# Properties predicted by machine learning for possibly hypothetical materials (not simulated directly)

When a monoclinic ZrSe3(101)/TiO2(100) (P42/mnm) heterostructure is calculated with ML-r2SCAN+rVV10 with HSE06 band edges, the valence offset (film less substrate) is 2.73 eV.

When melt-quenched amorphous As0.93Ga0.07 is calculated with ML-r2SCAN+D3 (remark: a learned potential made the glass), the estimated gap without tail states is 1.41 eV.

We ran ML-r2SCAN+rVV10 with HSE06 band edges on a film of CsCl-type ThTe(110) on rock-salt MgO(100), coincidence cell 2 (remark: this method failed a lab check) and found that its electron barrier is 1.87 eV.

We ran ML-r²SCAN on amorphous Zn71Ga15Sb14 oxide (remark: a learned potential made the glass) and found that its static dielectric constant is 13.3.

We ran an ML model of a learned potential on melt-quenched amorphous Ti0.56Te0.44Ox and found that its density is 4.43 g/cm³.

We ran ML-r2SCAN with HSE06 band edges on Cd2SeTe(110) covered by LaB6 (remark: this method failed a lab check) and found that its electron barrier is -0.11 eV.

We ran ML-r2SCAN+rVV10 with HSE06 band edges on a film of C49 ZrSi2(001) on orthorhombic RuAs2(001) (remark: this method failed a lab check) and found that its electron barrier is 0.50 eV.

We ran ML-HSE06 on the N_O defect in CaTe2O5 in P21/c (remark: further charges may be stable) and found that its transition level above valence band (+1/0) is 1.39 eV.

We ran ML-HSE06 on the Sn_K defect in KSrIrH6 in F-43m (remark: further charges may be stable) and found that its transition level above valence band (0/-1) is 3.58 eV.

When Tl4Sr4(AsO3)3(BO3) in R3 is calculated with ML-r²SCAN, the electronic permittivity by r2SCAN is 3.83.

We ran ML-r2SCAN with HSE06 band edges on the N_i defect in C14H10N4 in P-1 (remark: further charges may be stable) and found that its transition level above valence band (0/-1) is 2.45 eV.

We ran ML-r²SCAN on Cs8HfMo6O24 in C2 and found that its hole mass is 33 m_e.

When the Co_i defect in CuAlSi2P4 in I-4 is calculated with an ML model of the study of a defect (r2SCAN, against HSE06's band edges) (remark: further charges may be stable), the defect's formation energy in mid-gap, under the growth that favours it is 2.35 eV.

We ran ML-r2SCAN+rVV10 on Rb2S2 in Immm and found that its hole mass is 2.21 m_e.

When the V_O^× defect in C6H13N3O9S2 in P-1 (O-rich) is calculated with ML-r²SCAN, the formation energy is 2.05 eV.

When a (01-1)-oriented Ba3TiSnAs2O12 surface in P1 is calculated with ML-r²SCAN, the ionization energy is 5.84 eV.

We ran ML-HSE06 on the Sb_W defect in Mo2WO9 in Pc (remark: further charges may be stable) and found that its transition level above valence band (0/-1) is 1.14 eV.

When melt-quenched amorphous Ag0.35Se0.34As0.31 is calculated with ML-r2SCAN+rVV10 (remark: a learned potential made the glass), the density is 6.36 g/cm³.

When BaxPb1−xHfO3 (x = 0.5)/BaxSr1−xTiO3 (x = 0.5) grown on Ba0.5Sr0.5TiO3(001) is calculated with an ML model of a dielectric-dependent hybrid+SOC (remark: this method failed a lab check), the electron barrier from the first layer into the second is -0.87 eV.

When Zn12H8O4Sn in C2/c is calculated with ML-r2SCAN+rVV10, the mean electron effective mass is 0.59 m_e.

We ran ML-r²SCAN on HfPt2Sn2 in P-3m1 and found that its estimated band gap is 0.00 eV.

When a (001)-oriented Ca8Ti4Sn3N12 surface in P2 is calculated with ML-r²SCAN, the ionization energy is 3.79 eV.

We ran ML-r2SCAN with HSE06's shift on melt-quenched amorphous Ta0.49Zr0.29Hf0.16Ge0.06O2.25 (remark: a learned potential made the glass; this method failed a lab check) and found that its estimated Tauc gap is 4.82 eV.

We ran ML-r²SCAN on melt-quenched amorphous Zn0.47Al0.45Zr0.08O1.3 (remark: a learned potential made the glass) and found that its static dielectric constant is 11.4.